1. ZrMo2 on AlGaSb2(001): ML-DFT-r2SCAN interface energy E$_{int}$ 0.38 J/m²